Values estimated by a neural network for materials that may not exist.

Q: What does ML-HSE06 + spin-orbit coupling give for In0.8125Ga0.1875As/In0.1875Al0.8125Sb on InP(001) (remark: this method failed a lab check)?
A: The ΔEc (In0.1875Al0.8125Sb relative to In0.8125Ga0.1875As) is 0.97 eV.

Q: What does ML-HSE06 + spin-orbit coupling give for the interface of In0.3125Al0.0625Ga0.625As with In0.5Ga0.5As0.125P0.875 (substrate: GaAs(001)) (remark: this method failed a lab check)?
A: The ΔEc (In0.5Ga0.5As0.125P0.875 relative to In0.3125Al0.0625Ga0.625As) is 0.32 eV.

Q: What does ML-HSE06 + spin-orbit coupling give for the interface of Ga0.5In0.5As with MgSe (substrate: InP(110)) (remark: this method failed a lab check)?
A: The ΔEc (MgSe relative to In0.5Ga0.5As) is 1.02 eV.

Task: estimate the ML-HSE06 + spin-orbit coupling result for the interface of AlAs0.0625P0.6875Sb0.25 with GaP (substrate: Si0.125Ge0.875(110)) (remark: this method failed a lab check).
Answer: ΔEc (GaP relative to AlAs0.0625P0.6875Sb0.25) 0.29 eV

Q: What does ML-HSE06 + spin-orbit coupling give for In0.5625Al0.3125Ga0.125As/In0.3125Ga0.6875As on InP(001) (remark: this method failed a lab check)?
A: The ΔEc (In0.3125Ga0.6875As relative to In0.5625Al0.3125Ga0.125As) is -0.25 eV.

Task: estimate the ML-HSE06 + spin-orbit coupling result for the interface of GaP0.6875As0.3125 with Al0.375In0.625P (substrate: GaAs(001)) (remark: this method failed a lab check).
Answer: ΔEc (In0.625Al0.375P relative to GaAs0.3125P0.6875) 0.11 eV

Q: What does ML-HSE06 + spin-orbit coupling give for the interface of In0.25Ga0.75As0.125Sb0.875 with AlSb0.9375As0.0625 (substrate: AlSb(001)) (remark: this method failed a lab check)?
A: The ΔEc (AlAs0.0625Sb0.9375 relative to In0.25Ga0.75As0.125Sb0.875) is 0.77 eV.

Task: estimate the ML-HSE06 + spin-orbit coupling result for the interface of In0.0625Al0.9375As0.0625P0.9375 with Ge0.75Si0.25 (substrate: GaAs(001)) (remark: this method failed a lab check).
Answer: ΔEc (Si0.25Ge0.75 relative to In0.0625Al0.9375As0.0625P0.9375) 0.32 eV

Q: What does ML-HSE06 + spin-orbit coupling give for the interface of In0.9375Al0.0625As0.5P0.5 with AlAs0.3125P0.375Sb0.3125 (substrate: InP(001)) (remark: this method failed a lab check)?
A: The ΔEc (AlAs0.3125P0.375Sb0.3125 relative to In0.9375Al0.0625As0.5P0.5) is 0.43 eV.

Q: What does ML-HSE06 + spin-orbit coupling give for the interface of Ge0.46875Si0.53125 with Ga0.5625Al0.4375As (substrate: GaP(110)) (remark: this method failed a lab check)?
A: The ΔEc (Al0.4375Ga0.5625As relative to Si0.53125Ge0.46875) is 0.10 eV.

Task: estimate the ML-HSE06 + spin-orbit coupling result for the interface of Cd0.5Mg0.5Se0.75Te0.25 with CdS0.4375Se0.1875Te0.375 (substrate: ZnSe0.5Te0.5(001)) (remark: this method failed a lab check).
Answer: ΔEc (CdS0.4375Se0.1875Te0.375 relative to Cd0.5Mg0.5Se0.75Te0.25) -0.44 eV

Q: What does ML-HSE06 + spin-orbit coupling give for the interface of Ga0.5625In0.4375As with Al0.75In0.25As (substrate: AlAs0.75P0.25(001)) (remark: this method failed a lab check)?
A: The ΔEc (In0.25Al0.75As relative to In0.4375Ga0.5625As) is 0.43 eV.